Read every value below as a machine-learned estimate of what the stated method would give, not as a calculation or measurement. Some random noise has been added.

In estimated r2SCAN meta-GGA, the relaxed adhesion energy (work per area to split the interface, minimized over which surface keeps the impurity) associated with the nickel(111)/magnesium gallate (001) (spinel structure) junction incorporating O at an areal density of 13.0 nm^-2 (remark: not checked against measurements) is 0.1 J m-2.
The entry for the copper(111)/yttrium oxide (110) (bixbyite structure) interface after the addition of 11.4 atoms/nm² of H (remark: not checked against measurements) records the estimated r2SCAN meta-GGA relaxed film-substrate work of separation as 1.0 J m-2.
Entry for the silver(111)/N-terminated ditantalum nitride (112̄1) (ε-Fe2N structure) junction incorporating 3.9 atoms of O per square nanometre (remark: not checked against measurements): estimated r2SCAN meta-GGA relaxed separation work (lower of the values for leaving the impurity on the film or on the substrate) = 0.8 J m-2.
In estimated r2SCAN meta-GGA, the relaxed separation energy per unit area associated with thallium(0001) on Ti-terminated Ti₂AlC(0001) (211 MAX structure) with 5.5e14 O atoms per square centimetre where the two meet (remark: not checked against measurements) is 0.63 J m-2.
We consider copper(111) on gallium oxide (010) (β-gallia structure) with 8.0e14 atoms/cm² of S where the two meet (remark: not checked against measurements), for which the estimated r2SCAN meta-GGA relaxed work of separation (cost per unit area of detaching the film, with the impurity on the more favourable face) is about 0.2 J m-2.
The predicted relaxed interfacial work of separation for the tantalum(110)/zirconium nitride (001) (rock salt structure) junction incorporating 6.7e14 atoms/cm² of N (remark: this method has passed no lab check, and failed one on pairs that react), using estimated r2SCAN+rVV10, is 2.35 J m-2.
Q: What is the estimated r2SCAN meta-GGA relaxed separation work for rhenium(0001) on molybdenum monocarbide (101̄0) (tungsten carbide structure) with 4.9e14 B atoms per square centimetre where the two meet (remark: not checked against measurements)? A: 4.3 J m-2.
Next is silver(111) on dititanium nitride (101) (anti-rutile structure) with 3.5 atoms of H per square nanometre trapped beneath the film (remark: not checked against measurements), where estimated r2SCAN meta-GGA puts the relaxed work of separation (impurity left on the energetically preferred surface) at 1.55 J m-2.
For the thallium(0001)-on-dititanium nitride (110) (anti-rutile structure) interface carrying O at an areal density of 10.5 nm^-2 (remark: not checked against measurements), we find the estimated r2SCAN meta-GGA film-substrate work of separation (including relaxation, with the impurity remaining on the surface where it is more stable) to be about 0.26 J m-2.
If estimated r2SCAN meta-GGA is used for disilicon dinitride oxide (110) (sinoite structure) coated with palladium(111), with an amount of Cr equivalent to 1/2 ML at the boundary (remark: not checked against measurements), the resulting work of separation (relaxed separated slabs minus the joined interface, per unit area, with the impurity on its preferred side) is 2.1 J m-2.
For a system consisting of nickel disilicide (111) (fluorite structure) covered first with 1/4 ML of S and then with silver(111) (remark: this method has passed no lab check, and failed one on pairs that react), the estimated r2SCAN+rVV10 work of separation (relaxed, with the impurity staying on whichever surface gives the lower energy) is 1.3 J m-2.
The work of separation for iridium(111) on zinc aluminate (001) (spinel structure) with F at 0.19 monolayer coverage between them (remark: not checked against measurements), according to estimated r2SCAN meta-GGA, is about 0.40 J m-2.
Note on lithium tantalate (112̄0) (lithium niobate structure) covered first with C at a coverage of 1/4 ML and then with cadmium(0001) (remark: this method failed a lab check: a work of adhesion's change between two substrates): relaxed separation energy per unit area with estimated r2SCAN+rVV10 is 0.5 J m-2.
In the estimated r2SCAN meta-GGA description of copper(111)/molybdenum dioxide (010) (tugarinovite structure) with Mg at a dose of 2.5e14 cm^-2 between film and substrate (remark: not checked against measurements), the relaxed separation energy per unit area is about 0.8 J m-2.
Evaluating the work of separation (relaxed separated slabs minus the joined interface, per unit area, with the impurity on its preferred side) for the platinum(001)/lanthanum oxyorthosilicate (100) (X1 oxyorthosilicate structure) boundary decorated with 6.7 O atoms per square nanometre (remark: this method failed a lab check: a work of adhesion's change between two substrates) with estimated r2SCAN+rVV10 gives 1.2 J m-2.
For the work of separation after relaxation of copper(001)/TiO2-terminated barium titanate (001) (cubic perovskite structure) with 1.0e15 H atoms per square centimetre between film and substrate (remark: not checked against measurements), estimated r2SCAN meta-GGA yields about 0.66 J m-2.
